Estimates, from a fitted model

Columns: ML-estimated lattice constant a [nm]; ML-estimated ΔH_f [eV/atom]
V1.95Ti0.05O3 (R-3c): 0.5238 -2.57
YbGa2Si2 (I4/mmm): 0.4163 -0.40
SiNiP (P4/nmm): 0.4506 -0.42
BiO3Pr (R3c): 0.660 -2.48